At the ML-HSE06 level, cubic IrPTi [F$\bar{4}$3m, No. 216] shows a heat of formation of -1.16 eV per atom.
According to ML-r2SCAN, Sb$_{3}$Si/amorphous HfO$_{2}$, with 4.5 interfacial O atoms per nm² (remark: a learned potential made the glass) has a rigid work of separation of 2.23 J/m^2.
According to ML-HSE06, DyLuFeAlO6 [P21] has a static relative permittivity of 19.9.
At the ML-r2SCAN level, the cubic Ga$_{24}$N$_{32}$TiZn$_{7}$ (110) surface [P$\bar{4}$3m, No. 215] shows a surface energy per unit area of 1.78 J/m^2.
At the ML-r2SCAN level, Li2CuO2F [C2/m] shows a G of 39.3 GPa.
According to ML-r2SCAN, the rhombohedral MgPd$_{5}$ (11$\bar{2}$3) surface [R32, No. 155] has a surface energy per unit area of 1.49 J/m^2.
At the ML-r2SCAN+rVV10 level, amorphous Si59H27C14 at 1.835 g/cm³ (remark: a learned potential made the glass) shows a ΔE$_{form}$ of 0.21 eV per atom.
At the ML-r2SCAN+rVV10 level, the monoclinic MgNi$_{2}$Sc$_{3}$ (010) surface [C2/m, No. 12] shows an electron work function of 3.52 eV.
According to ML-r2SCAN, ScAlSe3 [Cc] (remark: without LO-TO splitting) has a highest optical phonon frequency at Γ of 405 cm-1.
According to ML-r2SCAN+rVV10, orthorhombic As$_{4}$K$_{2}$Mg$_{3}$Si [C222, No. 21] has a heat of formation of -0.67 eV per atom.
According to ML-r2SCAN, the (010) surface of Ba2Mg(OH)6 [P21/c] (from the bulk band edges) has an E$_{vac}$ − E$_{VBM}$ of 5.37 eV.
At the ML-r2SCAN level, KBi3O4I2 [Amm2] shows an effective mass of electrons of 0.45 mₑ.
At the ML-r2SCAN+rVV10 with HSE06 band edges level, a Sr dopant on a Mg site (Sr$_{Mg}$) in trigonal BaBi$_{2}$Mg$_{2}$ [P$\bar{3}$m1, No. 164] (growth conditions giving the lowest defect formation energy) (remark: further charges may be stable) shows an E$_{form}$ (E$_{F}$ at midgap) of 0.80 eV.
At the ML-r2SCAN with HSE06 band edges level, the Ti$_{2}$Ga–AlSb(001) interface (remark: this method failed a lab check) shows an n-type barrier height of 1.00 eV.
At the ML-r2SCAN level, orthorhombic N$_{2}$OSi$_{2}$ [Ima2, No. 46] shows an ε$_{elec}$ from r2SCAN of 3.20.
At the ML-r2SCAN+rVV10 level, cubic SnF$_{3}$(100) grown on cubic Si(100) (remark: this method failed a lab check) shows a separation work of 1.03 J/m^2.
At the ML-r2SCAN level, amorphous Sb47K31Ni14B8 oxide (remark: a learned potential made the glass) shows an ε$_{s}$ of 10.3.
According to ML-r2SCAN, the trigonal Ba$_{2}$H$_{3}$N$_{4}$Nb (10$\bar{1}$0) surface [P321, No. 150] (from the bulk band edges) has an E$_{vac}$ − E$_{VBM}$ of 2.99 eV.
According to ML-r2SCAN and r2SCAN+rVV10, monoclinic CuIn$_{3}$Sb$_{2}$Te$_{2}$ [C2, No. 5] has a static relative permittivity of 16.6.
At the ML-r2SCAN level, B$_{23}$Co$_{63}$N$_{14}$ glass (remark: a learned potential made the glass; the modulus is about 15% above a fully relaxed glass's) shows an elastic modulus of 189 GPa.
According to ML-r2SCAN+rVV10, Ni(111) on B-terminated aluminium diboride-type TiB$_{2}$(0001) (remark: this method failed a lab check) has an ideal work of separation (W$_{sep}$) of 5.13 J/m^2.
At the ML-r2SCAN level, an isolated Pt solute atom in Mo shows a ΔH$_{sol}$ (elemental solute reference) of 0.33 eV.
According to ML-r2SCAN+rVV10, B$_{27}$-TiB(001) grown on tetragonal SnO$_{2}$(110) (remark: this method failed a lab check) has a separation work of 3.49 J/m^2.
At the ML-r2SCAN+rVV10 with HSE06 band edges level, ML arsenene/NbC(100) (remark: this method failed a lab check) shows an n-type barrier height of 0.29 eV.
According to ML-r2SCAN+U, Sr4Bi4Zn2Nb4O23 [C2/m] has a m$_{h}$ of 2.66 mₑ.
According to ML-r2SCAN+rVV10, ML SnO/Sb(0001) has an unrelaxed W$_{sep}$ of 0.24 J/m^2.
At the ML-r2SCAN level, a neutral O monovacancy (V$_{O}$) in monoclinic CNa$_{2}$O$_{3}$ [P2$_{1}$/m, No. 11] (O-rich regime) shows a formation energy of 4.78 eV.
At the ML-r2SCAN level, the monoclinic NaO$_{8}$Ta$_{3}$ (10$\bar{2}$) surface [P2$_{1}$/c, No. 14] shows an E$_{ads}$(O) from r2SCAN of 2.93 eV.
According to ML-r2SCAN+rVV10, Nb$_{0.41}$W$_{0.29}$Ti$_{0.17}$Ta$_{0.13}$O$_{2.56}$ glass (remark: a learned potential made the glass) has a mass density of 4.86 g/cm3.
According to ML-r2SCAN with HSE06 band edges, a Bi dopant on a Se site (Bi$_{Se}$) in tetragonal CuInSe$_{4}$Zn$_{2}$ [I$\bar{4}$2m, No. 121] (growth conditions giving the lowest defect formation energy) (remark: further charges may be stable) has an E$_{form}$ (E$_{F}$ at midgap) of 1.84 eV.
At the ML-HSE06 + SOC level, In0.75Al0.25P/MgS on In0.5625Al0.4375P(001) (remark: this method failed a lab check) shows a band offset VBM(first layer) − VBM(second layer) of 1.98 eV.
At the ML-r2SCAN level, the trigonal CuEuIn (20$\bar{2}$1) surface [P3, No. 143] shows a surface energy per unit area of 0.87 J/m^2.